Machine-learning estimates, not calculations

Pm-3m ScPd3(111) on R-3m Y2C(0001)
functional: estimated r2SCAN+rVV10
work of separation: 3.1 J/m2

P-3m1 PtSe2(0001) on P4/nmm TmOI(001)
functional: estimated r2SCAN+rVV10
remark: this method failed a lab check: work of separation
work of separation: 0.2 J/m2

ruthenium aluminide (110)/lanthanum oxyorthosilicate ($\bar{1}$01) interface
functional: estimated r2SCAN+rVV10
remark: this method failed a lab check: a work of adhesion's change between two substrates
work of separation: 1.2 J/m2

P63/mmc Er(0001) on P4/nmm LaOF(101)
functional: estimated r2SCAN+rVV10
remark: this method failed a lab check: work of separation
work of separation: 1.4 J/m2

film of zirconium dihydride (112) on barium calcium tungstate (112)
functional: estimated r2SCAN+rVV10
remark: this method failed a lab check: work of separation
work of separation: 2.1 J/m2

film of V$_2$GaC(0001) on cubic zinc sulfide (111)B
functional: estimated r2SCAN+rVV10
remark: this method failed a lab check: work of separation
work of separation: 3 J/m2

film of cesium(100) on NbRu(110)
functional: estimated r2SCAN+rVV10
work of separation: 0.8 J/m2

film of vanadium phosphide (10$\bar{1}$0) on ScPtSb(100)
functional: estimated r2SCAN+rVV10
remark: this method failed a lab check: work of separation
work of separation: 2.1 J/m2

film of CuAu$_3$(100) on chromium aluminum carbide (0001)
functional: estimated r2SCAN+rVV10
work of separation: 3.9 J/m2

I4/mmm In(110) on Pnma NdGaO3(110)
functional: estimated r2SCAN+rVV10
remark: this method failed a lab check: work of separation
work of separation: 0.7 J/m2

film of zinc cyanamide (110) on germanium(110)
functional: estimated r2SCAN+rVV10
work of separation: 0.8 J/m2

film of YCo$_5$(10$\bar{1}$0) on titanium trialuminide (112)
functional: estimated r2SCAN+rVV10
work of separation: 4.1 J/m2

film of rhenium(10$\bar{1}$0) on trinickel diselenide (01$\bar{1}$2)
functional: estimated r2SCAN+rVV10
work of separation: 2.9 J/m2

Fm-3m Au(111) on Fm-3m Th(100)
functional: estimated r2SCAN+rVV10
work of separation: 3.1 J/m2

P63mc Ru7B3(10-10) on P2/c ScTaO4(010)
functional: estimated r2SCAN+rVV10
remark: this method failed a lab check: work of separation
work of separation: 1.4 J/m2

film of nickel germanide (101) on strontium nitride iodide (11$\bar{2}$0)
functional: estimated r2SCAN+rVV10
remark: this method failed a lab check: work of separation
work of separation: 1.3 J/m2